Task: estimate the ML-r²SCAN with HSE06 band edges result for Zr on Y's site in BaY2Si3O10 (P21/m) (remark: further charges may be stable).
Answer: (+1/0) CTL above the VBM 5.49 eV

Task: estimate the ML-r²SCAN with HSE06 band edges result for a S-on-Cs antisite defect (S_Cs) in Cs2LiNbS4 (P2_1/c, No. 14) (remark: further charges may be stable).
Answer: (+1/0) CTL above the VBM 1.13 eV

Q: What does ML-r²SCAN with HSE06 band edges give for a Zr vacancy (V_Zr) in O3SrZr (Pm-3m, No. 221) (remark: further charges may be stable)?
A: The (+1/0) CTL above the VBM is 1.37 eV.

Task: estimate the ML-DFT-HSE06 result for P on Si's site in Cu2MgSiSe3S (Cm) (remark: further charges may be stable).
Answer: (+1/0) CTL above the VBM 1.32 eV

Task: estimate the ML-DFT-HSE06 result for interstitial H in WMoS4 (P-6m2) (remark: further charges may be stable).
Answer: (+1/0) CTL above the VBM 0.96 eV

Q: What does ML-DFT-HSE06 give for substitutional F on the Se site (F_Se) in AgCd2InSe4 (I-42m, No. 121) (remark: further charges may be stable)?
A: The (+1/0) CTL above the VBM is 1.21 eV.

Q: What does ML-r²SCAN+rVV10 with HSE06 band edges give for a Te vacancy (V_Te) in Ba2GeS2Te2 (P2_1/m, No. 11) (remark: further charges may be stable)?
A: The (+1/0) CTL above the VBM is 0.17 eV.

Task: estimate the ML-r²SCAN with HSE06 band edges result for N on Si's site in Zn2GeSiP4 (I-4) (remark: further charges may be stable).
Answer: (+1/0) CTL above the VBM 0.88 eV